# ML estimates for known or invented materials (not calculations)

| formula | symmetry | functional | hole effective mass [m_0] |
|---|---|---|---|
| RbBiTe2 | R-3m | ML-r2SCAN+rVV10 | 1.25 |